Estimates for ideal, clean interfaces

Mo(100) [Im3̄m] deposited on Ir₃Si(001) [I4/mcm]
functional: surrogate r2SCAN+rVV10
work of separation: 5.53 J/m²

TaNi₃(010) [Pmmn] deposited on ZrO₂(111) [Fm3̄m]
functional: surrogate r2SCAN+rVV10
remark: this method failed a lab check: work of separation
work of separation: 2.37 J/m²

Pnna BiTaO4(010) on R3m MoS2(0001)
functional: surrogate r2SCAN+rVV10
work of separation: 0.28 J/m²

Fm-3m HoTe(100) on Fm-3m RbF(100)
functional: surrogate r2SCAN+rVV10
remark: this method failed a lab check: work of separation
work of separation: 0.42 J/m²

La(100) [Fm3̄m] deposited on YMg(110) [Pm3̄m]
functional: surrogate r2SCAN+rVV10
work of separation: 1.67 J/m²

SrAl₄O₇(100) [C2/c] deposited on MgF₂(101) [P4₂/mnm]
functional: surrogate r2SCAN+rVV10
work of separation: 0.92 J/m²

CoSn(101̄0) [P6/mmm] deposited on ThN(100) [Fm3̄m]
functional: surrogate r2SCAN+rVV10
work of separation: 2.26 J/m²

AlSb(110) [F4̄3m] deposited on Sr₂GeSe₄(010) [Ama2]
functional: surrogate r2SCAN+rVV10
work of separation: 0.81 J/m²

RuO₂(100) [P4₂/mnm] deposited on LaRhO₃(100) [Pnma]
functional: surrogate r2SCAN+rVV10
remark: this method failed a lab check: work of separation
work of separation: 2.93 J/m²

CuAu(101) on HfO2(001) (tetragonal zirconia structure)
functional: surrogate r2SCAN+rVV10
remark: this method failed a lab check: a work of adhesion's change between two substrates
work of separation: 0.85 J/m²

Pm-3m KTaO3(110) on F-43m AlP(100)
functional: surrogate r2SCAN+rVV10
work of separation: 1.27 J/m²

Si(110) [Fd3̄m] deposited on CaZrO₃(010) [Pnma]
functional: surrogate r2SCAN+rVV10
work of separation: 1.55 J/m²